Estimated by a model fitted to DFT

wurtzite ZnO (space group P63mc), Nb occupying one Zn site and a single Si atom replacing Zn on neighbouring sites by ML-predicted HSE06 (remark: shallow levels aren't counted) → +4/+3 thermodynamic level below the CBM 1.23 eV
SiC, vacancy-assisted Na on C sites (with V_C) in charge state +1, 3C by ML-r2SCAN → activation energy for migration 5.23 eV
bixbyite In2O3, Mo replacing an In atom paired with Mo at an In site by estimated HSE06 → binding energy of the complex formed via Mo_In(+2) + Mo_In(+3) → Mo_In–Mo_In(+5) -1.89 eV
zinc-blende CdTe, 1NN complex of an interstitial F atom with Ba at a site normally held by Cd by ML-estimated HSE06 (remark: shallow levels aren't counted) → +1/-1 level relative to the VBM 0.2 eV
α-Al2O3, Fe at a site normally held by Al next to an extra H atom between lattice sites by estimated HSE06 → binding energy of the complex formed via Fe_Al(-1) + H_i(+1) → Fe_Al–H_i(0) 1.23 eV
monoclinic HfO2, Ti on the Hf sublattice in the first coordination shell of one H atom in an interstitial position by ML-predicted HSE06 → binding energy in the neutral charge state 2.28 eV
crystalline InGaZnO4, with Ga and Zn ordered in rows, Ti_Zn substitutional defect paired with the F_i defect at nearest-neighbour distance by estimated HSE06 (remark: shallow levels aren't counted) → transition level above valence band (+2/+1) 0.16 eV
α-quartz GeO2 (space group P3121), nearest-neighbour pair of one F atom in an interstitial position and one Te atom in place of a host O atom by ML-estimated HSE06 → binding energy (attraction positive) for Te_O(+2) + F_i(0) → Te_O–F_i(+2) 2.86 eV